# Output of a DFT surrogate for possibly hypothetical materials (not simulated directly)

Task: estimate the ML-r²SCAN+rVV10 with HSE06 band edges result for Pd(001) on MgTiO3(10−14) (ilmenite structure).
Answer: electron barrier 1.69 eV